# Approximate values from a learned model for materials that may not exist (not calculations)

- Ag2CeFr2Te4 in #12: ML-G0W0 with spin-orbit coupling estimated energy band gap 1.12 eV
- Ag2SiO3 in Cmc21: ML-HSE06 estimated energy band gap 1.89 eV
- Lu4Ca15O21 in #8: ML-HSE06 estimated energy band gap 5.25 eV
- Ag21Ta8Na3O32 in #2: ML-HSE06 estimated energy band gap 2.16 eV
- Zr6Bi2P3O7 in P4mm: ML-HSE06 estimated energy band gap 0.00 eV
- SnBa2GeP4O16 in #62: ML-DD-r²SCANH with spin-orbit coupling estimated energy band gap 8.05 eV
- Hg2AgYCa2O6 in #11: ML-HSE06 estimated energy band gap 3.18 eV
- ordered Hg0.2Mg0.8Se in #160: ML-GW (G0W0@r²SCAN) estimated energy band gap 2.25 eV
- TlTiKSiO5 in #6: ML-HSE06 estimated energy band gap 4.73 eV
- Y2Na2Li2Te5 in #164: ML-G0W0 with spin-orbit coupling estimated energy band gap 2.30 eV
- Ac4H6I3Br3 in #61: ML-HSE06 estimated energy band gap 4.22 eV
- La3Al2GaO9 in P3112: ML-HSE06 estimated energy band gap 5.52 eV
- IrY2Ba3O9 in #164: ML-HSE06 estimated energy band gap 1.78 eV
- TiPb5O8 in #65: ML-HSE06 estimated energy band gap 2.20 eV
- NpLaRb2Se4 in #10: ML-G0W0 with spin-orbit coupling estimated energy band gap 1.89 eV
- GaCr2KGe2 in #75: ML-HSE06 estimated energy band gap 0.00 eV
- Cu3AlSn2 in Ibam: ML-HSE06 estimated energy band gap 0.00 eV
- CsSH (cesium hydrosulfide) in #87: ML-G0W0 with spin-orbit coupling estimated energy band gap 5.79 eV
- Rb2Zn5As4 in Cmcm: ML-HSE06 estimated energy band gap 0.89 eV
- RhAu2Ag2O6 in #12: ML-HSE06 estimated energy band gap 0.04 eV
- Ag3SbSe2S2 in #5: ML-DD-RSH-CAM with spin-orbit coupling estimated energy band gap 1.32 eV
- VLa3O7 in #160: an ML model of an optimally tuned hybrid with spin-orbit coupling estimated energy band gap 5.44 eV
- Cu4CdZnSi2Se8 in #2: ML-HSE06 estimated energy band gap 1.65 eV
- K3PdNb4W8O32 in #1: ML-HSE06 estimated energy band gap 0.66 eV
- HfO4Se in #62: ML-HSE06 estimated energy band gap 5.53 eV
- CuPdLaGe2 in #156: ML-HSE06 estimated energy band gap 0.00 eV
- YSrLiSe3 in #12: ML-G0W0 with spin-orbit coupling estimated energy band gap 2.78 eV
- Ag6MgO4 in P42/nmc: ML-HSE06 estimated energy band gap 1.65 eV
- GaCuAgCs2Se in #10: ML-HSE06+D3 estimated energy band gap 0.36 eV
- Se3In2Bi4 in #58: ML-HSE06 estimated energy band gap 0.10 eV
- Mg4Rb4SiGe3O14 in #5: ML-HSE06 estimated energy band gap 5.23 eV
- ZrCa3O5 in #140: ML-HSE06 estimated energy band gap 4.21 eV